Estimated by a model fitted to DFT

1. argutite (GeO2), complex of a Li_Ge substitution and a sodium atom occupying a germanium site: ML-predicted HSE06 (remark: shallow levels aren't counted) -1/-2 charge-state transition energy above the VBM 1.49 eV
2. c-BAs, nearest-neighbor pair of a B vacancy and a Te_As substitution: ML-predicted HSE06 (remark: shallow levels aren't counted) +1/0 level relative to the VBM 0.11 eV
3. low quartz (SiO2), Sr on the Si sublattice as a nearest neighbour of one K atom in an interstitial position: estimated HSE06 (remark: shallow levels aren't counted) transition level above valence band (0/-1) 2.44 eV
4. monoclinic HfO2, tantalum substituting for hafnium beside silicon replacing an oxygen atom: estimated HSE06 (remark: shallow levels aren't counted) thermodynamic -2/-3 level above the valence band 5.53 eV
5. wurtzite AlN [P63mc], W-on-Al substitution in the first coordination shell of interstitial H: surrogate HSE06 (remark: shallow levels aren't counted) (+1/0) level measured from the valence band maximum 3.22 eV
6. C [Fd-3m], nearest-neighbour pair of an extra Co atom between lattice sites and Cu at an interstitial site: ML-predicted HSE06 (remark: shallow levels aren't counted) thermodynamic charge transition level (+1/0) from the valence band 2.78 eV
7. 4H-SiC, Li_i interstitial beside a Li_i interstitial: estimated HSE06 (remark: shallow levels aren't counted) (+2/0) level measured from the valence band maximum 2.33 eV
8. alpha-Al2O3 [R-3c], 1NN complex of substitutional Sn on the Al site with H at an interstitial site: ML-predicted HSE06 (remark: shallow levels aren't counted) transition level above valence band (0/-1) 6.48 eV
9. zinc-blende InP, vacant P site next to an extra, interstitial Co atom: ML-predicted HSE06 (remark: shallow levels aren't counted) transition level above valence band (+2/+1) 0.61 eV
10. zinc-blende ZnTe, one C atom in place of a host Te atom with an interstitial C atom as its nearest neighbour: ML-HSE06 (remark: shallow levels aren't counted) ε(0/-2) − E_V 1.3 eV
11. 2H-MoS2 [P63/mmc], Se_S-Be_i complex: ML-predicted HSE06 (remark: shallow levels aren't counted) thermodynamic charge transition level (+1/0) from the valence band 1.09 eV
12. zinc-blende ZnSe, Sb-on-Zn substitution paired with a vacancy left by a missing Se atom at nearest-neighbour distance: ML-predicted HSE06 (remark: shallow levels aren't counted) transition level above valence band (+1/-1) 1.77 eV
13. zinc-blende GaAs, Li_Ga-Se_As complex: surrogate HSE06 (remark: shallow levels aren't counted) 0/-1 level, VBM-referenced 0.04 eV
14. wurtzite GaN [P63mc], zinc atom occupying a gallium site paired with an extra, interstitial chlorine atom: ML-predicted HSE06 (remark: shallow levels aren't counted) -1/-2 ionization level above the VBM 3.17 eV
15. periclase (MgO), Ga-on-Mg substitution directly beside C at a site normally held by Mg: surrogate HSE06 (remark: shallow levels aren't counted) (-1/-2) level measured from the valence band maximum 5.27 eV
16. rutile SnO2, Mg_Sn-Y_Sn complex: estimated HSE06 (remark: shallow levels aren't counted) position of the -1/-2 level above the VBM 1.69 eV
17. diamond cubic Si, Cu_i defect directly beside an extra Mn atom between lattice sites: estimated HSE06 (remark: shallow levels aren't counted) location of ε(+1/0) above the valence band edge 0.7 eV
18. bulk hexagonal BN, Al_B-W_B complex: ML-estimated HSE06 (remark: shallow levels aren't counted) transition level above valence band (+1/0) 3.57 eV
19. β-Si3N4, Ga-on-N substitution with In on the Si sublattice as its nearest neighbour: ML-predicted HSE06 (remark: shallow levels aren't counted) energy of the -1/-2 transition above the valence band top 4.57 eV
20. anatase TiO2, K-on-Ti substitution and a single Al atom replacing Ti side by side: surrogate HSE06 (remark: shallow levels aren't counted) transition level above valence band (-2/-4) 2.05 eV
21. tetragonal SrTiO3, Be_Ti-Na_Sr pair: ML-estimated HSE06 (remark: shallow levels aren't counted) -1/-3 level, VBM-referenced 0.98 eV
22. monoclinic ZrO2, complex of Nb replacing a Zr atom and Re on the Zr site: ML-HSE06 (remark: shallow levels aren't counted) ε(+4/+3) referenced to the valence band edge 2.07 eV
23. monoclinic Ga2O3, Cd-on-Ga substitution immediately neighbouring the Y_Ga substitutional defect: ML-predicted HSE06 (remark: shallow levels aren't counted) ε(0/-1) referenced to the valence band edge 0.95 eV
24. bixbyite In2O3, Re on the In site next to a Li interstitial: estimated HSE06 (remark: shallow levels aren't counted) +2/+1 level, VBM-referenced 2.46 eV
25. HfZrO4 [Pc], Sc_Hf substitution beside In at a Hf site, an ordered alloy: ML-estimated HSE06 (remark: shallow levels aren't counted) +1/0 charge-state transition energy above the VBM 0.51 eV
26. cuprite Cu2O, Nb on Cu's site next to Sn on Cu's site: estimated HSE06 (remark: shallow levels aren't counted) +1/0 level relative to the VBM 1.68 eV
27. HfSiO4 [I41/amd], complex of a Cl_O substitution and a carbon atom at an interstitial site: estimated HSE06 (remark: shallow levels aren't counted) thermodynamic +2/+1 level above the valence band 2.85 eV
28. ZrSiO4 [I41/amd], Cu_Zr-Sr_Si pair: ML-predicted HSE06 (remark: shallow levels aren't counted) (+2/+1) level measured from the valence band maximum 0.14 eV
29. zinc-blende GaP, nearest-neighbor pair of an extra, interstitial Cr atom and an Al_Ga substitution: ML-estimated HSE06 (remark: shallow levels aren't counted) +1/0 charge-state transition energy above the VBM 1.36 eV
30. diamond-cubic Ge [Fd-3m], Zn on the Ge sublattice adjacent to the Ge monovacancy: surrogate HSE06 (remark: shallow levels aren't counted) (-2/-3) level measured from the valence band maximum 0.64 eV
31. InGaZnO4 [P2/m], V_Zn defect immediately neighbouring Ag on the In sublattice, an ordered alloy: ML-estimated HSE06 (remark: shallow levels aren't counted) (-1/-3) level measured from the valence band maximum 1.78 eV
32. zinc-blende ZnS [F-43m], Y_Zn substitutional defect immediately neighbouring C on the Zn sublattice: estimated HSE06 (remark: shallow levels aren't counted) ε(+1/-1) referenced to the valence band edge 2.46 eV